According to ML-HSE06, a Mo-on-N antisite defect in Sc2B2MoN6 (space group R32) (remark: further charges may be stable) has a (0/-) level relative to the valence band maximum of 1.7 eV.
According to ML-r²SCAN+rVV10 with HSE06 band edges, Al incorporated on the Ge sublattice in Ge8Te7Se (space group R3m) (remark: further charges may be stable) has a (0/-) level relative to the valence band maximum of 0.2 eV.